Surrogate-model predictions

Crystal & Symmetry & Case & Functional & Remark & Result \\
\hline
α-quartz SiO2 & - & complex of a Be atom occupying a Si site and substitutional Sn on the Si sublattice & ML-estimated HSE06 & shallow levels aren't counted & thermodynamic 0/-1 level above the valence band 2.45 eV \\
hexagonal GaN & - & nearest-neighbour pair of the C_N substitutional defect and the N interstitial & ML-predicted HSE06 & - & binding energy when E_F lies at the valence band's top 3.4 eV \\
monoclinic ZrO2 & - & first-neighbour pair formed by Ga at a site normally held by Zr and a single Zr vacancy & surrogate HSE06 & - & energy gain upon Ga_Zr(0) + v_Zr(0) → Ga_Zr–v_Zr(0) 1.01 eV \\
3C-SiC & - & Cl on C's site next to O on C's site & ML-HSE06 & - & binding energy in the neutral charge state 1.1 eV \\
C & Fd-3m & Cr on interstitial sites in the +2 charge state, diamond-cubic & surrogate r2SCAN & - & energy barrier for diffusion (excluding formation) 2.57 eV \\
InGaZnO4 & P2/m & nearest-neighbor pair of Zn substituting for Ga and an Al_Zn substitution, an ordered alloy & ML-HSE06 & shallow levels aren't counted & position of the +1/0 level above the VBM 0.27 eV \\
α-Al2O3 & R-3c & Cu at an interstitial site as a nearest neighbour of Be occupying one Al site & ML-estimated HSE06 & - & energy released by the reaction Be_Al(-1) + Cu_i(+2) → Be_Al–Cu_i(+1) 1.73 eV \\
wurtzite AlN & - & complex of As in place of one N atom and substitutional Sn on the Al sublattice & estimated HSE06 & shallow levels aren't counted & thermodynamic charge transition level (+1/-1) from the valence band 4.29 eV \\